Machine-learning estimates, not calculations

Task: estimate the surrogate r2SCAN+rVV10 result for Fm-3m Au(100) on P63mc Ru7B3(10-10).
Answer: separation work 3.08 J/m^2

Task: estimate the surrogate r2SCAN+rVV10 result for a VIr3(100)/TbMg(111) junction.
Answer: separation work 4.19 J/m^2

Task: estimate the surrogate r2SCAN+rVV10 result for R-3m As(0001) on F-43m BAs(111)A (remark: this method failed a lab check: work of separation).
Answer: separation work 1.3 J/m^2

Task: estimate the surrogate r2SCAN+rVV10 result for a trigonal GeO2(10-11)/ScNbO4(010) junction.
Answer: separation work 1.25 J/m^2